# A fitted model's guesses (not simulated directly)

## KTaO₃/LaScO₃ heterojunction on Ba₀.₅Pb₀.₅HfO₃(001)
an ML model of a dielectric-dependent hybrid + spin-orbit coupling results
remark: this method failed a lab check
ΔEv (first layer relative to the second layer): 0.2 eV